Machine-learning estimates, not calculations

## orthorhombic Si2N2O, nearest-neighbour pair of the Ca-on-Si substitution and the Cr_i defect
surrogate HSE06 results
binding energy (positive if they attract) (between neutral defects): 4.88 eV

## θ-Al2O3, C on Al's site next to Hf on Al's site
ML-predicted HSE06 results
remark: shallow levels aren't counted
(0/-1) level measured from the valence band maximum: 5.36 eV

## diamond (C), complex of phosphorus substituting for carbon and a H_i interstitial
ML-estimated HSE06 results
binding energy (positive if they attract) (P_C(+1) + H_i(+1) → P_C–H_i(+2)): -1.22 eV

## diamond cubic Si [Fd-3m], pair made of a lattice vacancy and an interstitial vanadium atom
ML-HSE06 results
complex binding energy for V$_\text{Si}^{×}$ + vanadium$_\text{i}^{•}$ → (V$_\text{Si}$-vanadium$_\text{i}$)$^{•}$ (energy cost of separating the pair): 2.42 eV

## sphalerite-type CdTe, C_Te-Co_i complex
ML-HSE06 results
reaction energy gain for C_Te(0) + Co_i(+2) → C_Te–Co_i(+2): 0.78 eV

## TiO2 [I41/amd], Au in interstitial configuration with charge -1, anatase
ML-r2SCAN results
energy barrier for diffusion (excluding formation): 1.06 eV

## Hf0.5Zr0.5O2 in hafnia's polar orthorhombic form, with Hf and Zr in alternate (001) planes, Si_Hf-F_i complex
ML-HSE06 results
remark: shallow levels aren't counted
location of ε(0/-1) above the valence band edge: 1.3 eV

## beta-Si3N4 [P63/m], C_N-Re_Si complex
ML-predicted HSE06 results
binding energy (positive if they attract) (C_N(+1) + Re_Si(+1) → C_N–Re_Si(+2)): 0.25 eV

## 4H-SiC, Al on C's site next to Nb on C's site
ML-HSE06 results
remark: shallow levels aren't counted
ε(+1/0) referenced to the valence band edge: 1.25 eV

## cubic Sc2O3 [Ia-3], Fe substituting for Sc paired with a Hf atom occupying a Sc site
surrogate HSE06 results
remark: shallow levels aren't counted
CBM-referenced depth of ε(0/-1): 0.55 eV

## GaSb [F-43m], interstitial beryllium diffusion, zinc-blende, charge +2
surrogate r2SCAN results
migration barrier: 0.42 eV

## α-quartz SiO2, nearest-neighbor pair of interstitial O and a Na_i interstitial
ML-predicted HSE06 results
remark: shallow levels aren't counted
transition level below conduction band (+1/0): 5.02 eV